Within ML-hybrid DFT (HSE06), monoclinic KNaZnAs₂O₇ (space group P2₁/c) is found to have an electronic dielectric constant of 2.56.
Ac4Ga3B3Cl2F22 (space group Ama2) was studied in ML-hybrid DFT (HSE06), where its electronic dielectric constant equals 2.47.
tetragonal ordered Ba₀.₅Sr₀.₅S (space group P4/mmm) was studied in ML-hybrid DFT (HSE06), where its electronic dielectric constant equals 4.27.
orthorhombic NaCuZrO₃ (space group Pnma) was studied in ML-HSE06, on the structure from r2SCAN, where its HSE06 electronic dielectric constant equals 3.88.
Within ML-hybrid DFT (HSE06), orthorhombic Ba₄MnRuO₈ (space group Cmmm) is found to have an electronic dielectric constant of 4.81.
orthorhombic La₃PS₆ (space group Cmc2₁) was studied in ML-hybrid DFT (HSE06), where its electronic dielectric constant equals 5.47.
Within ML-hybrid DFT (HSE06), monoclinic Bi₂OSe₂ (space group C2/m) is found to have an electronic dielectric constant of 9.7.
cubic Ag₄(SO₄)Te (space group P2₁3) was studied in ML-hybrid DFT (HSE06), where its electronic dielectric constant equals 5.65.
Zr2Al2O7 (space group P21/m) was studied in ML-hybrid DFT (HSE06), where its electronic dielectric constant equals 3.60.
Within ML-DFT (r2SCAN), monoclinic Cd₃In₂Te₆ (space group C2) is found to have a r2SCAN electronic dielectric constant of 8.1.
Within ML-hybrid DFT (HSE06), K4Ru2OCl10 (space group I4/mmm) is found to have an electronic dielectric constant of 3.96.
Within ML-DFT (r2SCAN), tetragonal Pb₁₅Ti₁₆SnO₄₈ (space group P4mm) is found to have an electronic dielectric constant of 5.96.
Within ML-HSE06, on the structure from r2SCAN+rVV10, rhombohedral Li₃Ti₄ZnPt₃In₃Sn (space group R3m) is found to have a HSE06 electronic dielectric constant of 19.3.
Within ML-HSE06, on the structure from r2SCAN, hexagonal SrGe(BO₃)₂ (space group P6̄c2) is found to have a HSE06 electronic dielectric constant of 2.92.
trigonal ZrCr₂Mo₂RuO₁₆ (space group P3̄m1) was studied in ML-HSE06, on the structure from r2SCAN+rVV10, where its HSE06 electronic dielectric constant equals 4.56.
CsMoF6 (space group C2/m) was studied in ML-hybrid DFT (HSE06), where its electronic dielectric constant equals 2.11.
Within ML-r2SCAN and r2SCAN+rVV10, monoclinic Ca₅Hf₂As₆ (space group C2/c) is found to have an electronic dielectric constant of 10.7.
monoclinic La₆Zn₂O₁₀(O₂) (space group Cm) was studied in ML-hybrid DFT (HSE06), where its electronic dielectric constant equals 4.42.
RbAgSe2O7 (space group P-1) was studied in ML-DFT (r2SCAN), where its r2SCAN electronic dielectric constant equals 2.97.
Within ML-r2SCAN+U and HSE06, rhombohedral Be₇Mn(BO₃)₆ (space group R3̄) is found to have an electronic dielectric constant of 3.31.
orthorhombic MgGa₂O₄ (space group Imma) was studied in ML-hybrid DFT (HSE06), where its electronic dielectric constant equals 3.44.
trigonal BaZn₂As₂ (space group P3̄m1) was studied in ML-hybrid DFT (HSE06), where its electronic dielectric constant equals 11.0.
Ba3Zr2SnSe9 (space group C2/m) was studied in ML-DFT (r2SCAN), where its electronic dielectric constant equals 9.7.
Within ML-DFT (r2SCAN), triclinic Ca₂P₂TeO₉ (space group P1̄) is found to have an electronic dielectric constant of 3.14.